Task: estimate the ML-r2SCAN result for non-crystalline 60.8GeO2·26.6Ta2O5·12.7MgO (remark: a learned potential made the glass).
Answer: energy of formation -2.56 eV per atom

Q: What does ML-r²SCAN+rVV10 give for the Al(111)/1L-WSSe (S side down) contact?
A: The unrelaxed interfacial cleavage energy is 0.39 J/m^2.

Task: estimate the ML-r²SCAN+D3 result for amorphous As6S7Se87 (remark: a learned potential made the glass).
Answer: predicted band gap excluding tail states 1.67 eV

Task: estimate the ML-r²SCAN+rVV10 result for amorphous Zr75H19Te6 oxide (remark: a learned potential made the glass).
Answer: formation energy E_f -3.26 eV per atom

Q: What does ML-r²SCAN+rVV10 give for Mg3H32C18S4O18 (P21/c)?
A: The shear modulus of elasticity is 11.8 GPa.

Q: What does ML-HSE06 give for non-crystalline 85.2SiO2·13.6La2O3·1.1TiO2 (remark: a learned potential made the glass)?
A: The predicted bandgap with tail states is 5.68 eV.

Task: estimate the ML-r²SCAN+rVV10 with HSE06 band edges result for Sr at the Ag position in orthorhombic TlAgTe (Pnma, orthorhombic) (under the most favorable growth conditions for the defect) (remark: further charges may be stable).
Answer: defect formation energy at mid-gap 1.48 eV

Task: estimate the ML-r²SCAN+rVV10 result for triclinic NaBrO2·3H2O (P-1, triclinic) (remark: without LO-TO splitting).
Answer: top zone-centre optical mode 3719 1/cm

Q: What does ML-r²SCAN+rVV10 give for the ZrSiTe/1L-GaS contact?
A: The unrelaxed interfacial cleavage energy is 0.24 J/m^2.

Task: estimate the ML-r²SCAN+U result for monoclinic Ca7Mn4O15 (P2_1/c, monoclinic) (remark: without LO-TO splitting).
Answer: top zone-centre optical mode 761 1/cm

Task: estimate the ML-HSE06 + spin-orbit coupling result for CdSe0.3125Te0.6875/InSb (substrate: InSb(001)) (remark: this method failed a lab check).
Answer: valence band offset of CdSe0.3125Te0.6875 with respect to InSb -0.70 eV

Task: estimate the ML-r²SCAN+rVV10 result for orthorhombic Ir2PtS6 (Pbcn, orthorhombic).
Answer: hole effective mass m_h* 1.00 m_0

Task: estimate the ML-r²SCAN+rVV10 with HSE06 band edges result for Cu vacancy in Cu2HgGeTe2S2 (C2) (remark: further charges may be stable).
Answer: (0/-) defect level above the top of the valence band 0.02 eV

Q: What does ML-r2SCAN give for amorphous Al39Si33Hf15Sr13 oxynitride with 54% N (remark: a learned potential made the glass)?
A: The static relative permittivity ε_r is 11.3.

Task: estimate the ML-r²SCAN+rVV10 result for tetragonal CdZnTe2(100) [zincblende (110)]/perovskite YScO3(100) (remark: this method failed a lab check).
Answer: work of separation 0.67 J/m^2

Q: What does ML-HSE06 give for Ho on Mg's site in MgBe2S3 (Cc) (remark: further charges may be stable; 4f levels left out)?
A: The (0/-) defect level above the top of the valence band is 3.93 eV.